# Properties predicted by machine learning for possibly hypothetical materials

Q: What does ML-HSE06 + spin-orbit coupling give for Zn0.1875Cd0.8125Se/In0.5Al0.3125Ga0.1875P on InP(001) (remark: this method failed a lab check)?
A: The valence band offset (Zn0.1875Cd0.8125Se relative to In0.5Al0.3125Ga0.1875P) is -0.31 eV.

Q: What does ML-HSE06 + spin-orbit coupling give for the Al0.9375Ga0.0625As0.75Sb0.25/In0.25Al0.75As0.125Sb0.875 heterojunction on a (001) AlSb substrate (remark: this method failed a lab check)?
A: The valence band offset (Al0.9375Ga0.0625As0.75Sb0.25 relative to In0.25Al0.75As0.125Sb0.875) is -0.20 eV.